crystal & space group & method & root-mean-square Fermi velocity [×10⁵ m/s] \\
\hline
tetragonal Ti2CoGaCa2Al2 & P-4m2, tetragonal & ML-r2SCAN meta-GGA & 3.12 \\
tetragonal BaEr4Mg8Si5 & P-42m, tetragonal & ML-r2SCAN meta-GGA & 3.92 \\
rhombohedral Ca2V3Mn & R-3m, rhombohedral & ML-r2SCAN meta-GGA & 2.50 \\
monoclinic TiPd2In2 & C2/m, monoclinic & ML-r2SCAN meta-GGA & 4.35 \\
LaCu4Al6 & P-6m2 & ML-r2SCAN meta-GGA & 6.73 \\
tetragonal Hf3Pd12Ba & P4/mmm, tetragonal & ML-r2SCAN meta-GGA & 6.12 \\
Y4Ge3Sn & Pmm2 & ML-r2SCAN meta-GGA & 4.95 \\
trigonal Nb3VHg2C2 & P3m1, trigonal & ML-r2SCAN meta-GGA & 3.53 \\
monoclinic Pd3AlSb & P2_1/m, monoclinic & ML-r2SCAN meta-GGA & 6.74 \\
Hf2ZrZn & Cmcm & ML-r2SCAN meta-GGA & 2.81 \\
monoclinic TiTa2S4 & C2/m, monoclinic & ML-r2SCAN meta-GGA & 2.63 \\
orthorhombic Ca4IrZn3 & Pmm2, orthorhombic & ML-r2SCAN meta-GGA & 4.83 \\
hexagonal Nd3CrSi2B3Mo2 & P-6m2, hexagonal & ML-r2SCAN meta-GGA & 2.94 \\
tetragonal Ti8Fe & I4/mmm, tetragonal & ML-r2SCAN meta-GGA & 2.36 \\
monoclinic Ba3Cu2Ni4 & C2/m, monoclinic & ML-r2SCAN meta-GGA & 3.23 \\
orthorhombic Sr2GaSi3 & Pmm2, orthorhombic & ML-r2SCAN meta-GGA & 6.41 \\
triclinic Ca4BiTm & P1, triclinic & ML-r2SCAN meta-GGA & 2.24 \\
MnCo2Ni5 & R-3 & ML-r2SCAN meta-GGA & 3.99 \\
orthorhombic Nb2Y8Zn & Pmm2, orthorhombic & ML-r2SCAN meta-GGA & 1.77 \\
Sc4Ru3Al & P4/mmm & ML-r2SCAN meta-GGA & 5.28 \\
monoclinic Ba4ZrAu & C2/c, monoclinic & ML-r²SCAN+rVV10 & 1.98 \\
Zr3TaFe & C2/m & ML-r2SCAN meta-GGA & 2.49 \\
orthorhombic CoNbS2 & Pnma, orthorhombic & ML-r2SCAN meta-GGA & 1.76 \\
hexagonal Sc3NiIn3Ga2 & P-62m, hexagonal & ML-r2SCAN meta-GGA & 3.92 \\
Ba8Nd3Cd2H9 & I41/amd & ML-r2SCAN meta-GGA & 2.39 \\
Hf9Mo4B & P63/mmc & ML-r²SCAN+rVV10 & 2.09 \\
monoclinic ZrCo3P2 & C2/m, monoclinic & ML-r2SCAN meta-GGA & 1.87 \\
trigonal ordered Zr2Se2.5S0.5 & P-31m, trigonal & ML-r2SCAN meta-GGA & 4.63 \\
tetragonal Ta2InSb3 & P-4m2, tetragonal & ML-r2SCAN meta-GGA & 3.42 \\
tetragonal BaIrAuGa2 & P4/mmm, tetragonal & ML-r2SCAN meta-GGA & 4.71 \\
BaScGe3 & P63/mmc & ML-r2SCAN meta-GGA & 4.60 \\
orthorhombic Sc2CuAs & Cmcm, orthorhombic & ML-r2SCAN meta-GGA & 3.33 \\